{"compound": "hexagonal TaB2(10-11) on rock-salt KF(100)", "method": "ML-r2SCAN+rVV10", "remark": "this method failed a lab check", "work of separation [J/m²]": 0.46}
{"compound": "tetragonal V8N(100) on rhombohedral AlF3(01-12), lattice match 4", "method": "ML-r2SCAN+rVV10", "remark": "this method failed a lab check", "work of separation [J/m²]": 1.19}
{"compound": "Fm-3m Al(111) on P63/mmc Er(0001)", "method": "ML-r2SCAN+rVV10", "remark": "this method failed a lab check", "work of separation [J/m²]": 2.67}
{"compound": "stannite Cu2CdSnTe4(001) on cubic BaNbO3(100)", "method": "ML-r2SCAN+rVV10", "remark": "this method failed a lab check", "work of separation [J/m²]": 1.19}
{"compound": "trigonal PtS2(0001) on orthorhombic BaAg2(011)", "method": "ML-r2SCAN+rVV10", "remark": "this method failed a lab check", "work of separation [J/m²]": 1.11}
{"compound": "orthorhombic Rb2P3(111) on hexagonal Ba4Ta2O9(0001)", "method": "ML-r2SCAN+rVV10", "remark": "this method failed a lab check", "work of separation [J/m²]": 0.66}
{"compound": "rhombohedral LaCuO3(11-20) on γ′-Cu3Al(001)", "method": "ML-r2SCAN+rVV10", "remark": "this method failed a lab check", "work of separation [J/m²]": 3.45}
{"compound": "Fm-3m PrH2(111) on Fd-3m Ge(110), fit 4", "method": "ML-r2SCAN+rVV10", "remark": "this method failed a lab check", "work of separation [J/m²]": 1.90}
{"compound": "TiSi2(001) (Cmcm) on cubic In2O3(110)", "method": "ML-r2SCAN+rVV10", "remark": "this method failed a lab check", "work of separation [J/m²]": 2.05}
{"compound": "monoclinic Al2O3(100) on rhombohedral TlBiS2(01-12)", "method": "ML-r2SCAN+rVV10", "remark": "this method failed a lab check", "work of separation [J/m²]": 0.40}
{"compound": "tetragonal Ta3B2(100) on monoclinic TiS3(101)", "method": "ML-r2SCAN+rVV10", "remark": "this method failed a lab check", "work of separation [J/m²]": 3.83}
{"compound": "CaCu5-type YCo5(10-10) on tetragonal CuAlS2(101)", "method": "ML-r2SCAN+rVV10", "remark": "this method failed a lab check", "work of separation [J/m²]": 2.05}
{"compound": "orthorhombic TcP3(100) on orthorhombic Al2TiO5(010)", "method": "ML-r2SCAN+rVV10", "remark": "this method failed a lab check", "work of separation [J/m²]": 0.76}
{"compound": "Pnma ZrPtGe(001) on Fm-3m Ir(111)", "method": "ML-r2SCAN+rVV10", "remark": "this method failed a lab check", "work of separation [J/m²]": 4.37}
{"compound": "cubic LaPd3(110) on rock-salt InTe(100)", "method": "ML-r2SCAN+rVV10", "remark": "this method failed a lab check", "work of separation [J/m²]": 1.99}
{"compound": "orthorhombic Ca2SnO4(010) on trigonal SiO2(10-10), lattice match 2", "method": "ML-r2SCAN+rVV10", "remark": "this method failed a lab check", "work of separation [J/m²]": 3.22}
{"compound": "bcc Na(110) on tetragonal Co2B(101)", "method": "ML-r2SCAN+rVV10", "remark": "this method failed a lab check", "work of separation [J/m²]": 1.48}
{"compound": "Im-3m Ta(111) on P6/mmm BiB2(0001)", "method": "ML-r2SCAN+rVV10", "remark": "this method failed a lab check", "work of separation [J/m²]": 3.13}
{"compound": "monoclinic Ag2SiS3(10-1) on tetragonal CuGaS2(110)", "method": "ML-r2SCAN+rVV10", "remark": "this method failed a lab check", "work of separation [J/m²]": 0.54}
{"compound": "NaTl-type LiGa(110) on cubic CdF2(110)", "method": "ML-r2SCAN+rVV10", "remark": "this method failed a lab check", "work of separation [J/m²]": 1.76}
{"compound": "cubic ScPd3(111) on hexagonal AlN(0001)A", "method": "ML-r2SCAN+rVV10", "remark": "this method failed a lab check", "work of separation [J/m²]": 3.15}
{"compound": "tetragonal MgF2(100) on orthorhombic SrBi2Ta2O9(110)", "method": "ML-r2SCAN+rVV10", "remark": "this method failed a lab check", "work of separation [J/m²]": 0.88}
{"compound": "β-Mo2N(001) on fcc Al(111)", "method": "ML-r2SCAN+rVV10", "remark": "this method failed a lab check", "work of separation [J/m²]": 2.90}
{"compound": "Fdd2 Y3Ge5(011) on Pm-3m LaCd(100)", "method": "ML-r2SCAN+rVV10", "remark": "this method failed a lab check", "work of separation [J/m²]": 2.44}
{"compound": "1T-PdTe2(0001) on tetragonal LaCuOS(102)", "method": "ML-r2SCAN+rVV10", "remark": "this method failed a lab check", "work of separation [J/m²]": 0.63}
{"compound": "marcasite-type NiSb2(010) on tetragonal LaOF(001)", "method": "ML-r2SCAN+rVV10", "remark": "this method failed a lab check", "work of separation [J/m²]": 0.53}
{"compound": "chalcopyrite MgGeAs2(001) on cubic NaCl(100)", "method": "ML-r2SCAN+rVV10", "remark": "this method failed a lab check", "work of separation [J/m²]": 0.27}
{"compound": "CsCl-type PrCd(110) on orthorhombic ZrTe5(010)", "method": "ML-r2SCAN+rVV10", "remark": "this method failed a lab check", "work of separation [J/m²]": 1.35}
{"compound": "Pbam Ca2SnO4(111) on F-43m InP(100), fit 2", "method": "ML-r2SCAN+rVV10", "remark": "this method failed a lab check", "work of separation [J/m²]": 1.24}
{"compound": "Cmcm FeAl6(001) on P41212 TeO2(101)", "method": "ML-r2SCAN+rVV10", "remark": "this method failed a lab check", "work of separation [J/m²]": 2.96}
{"compound": "rock-salt MgO(100) on cubic BeSe(110)", "method": "ML-r2SCAN+rVV10", "remark": "this method failed a lab check", "work of separation [J/m²]": 0.27}
{"compound": "cubic TaC(100) on trigonal BaMg2P2(10-11)", "method": "ML-r2SCAN+rVV10", "remark": "this method failed a lab check", "work of separation [J/m²]": 0.84}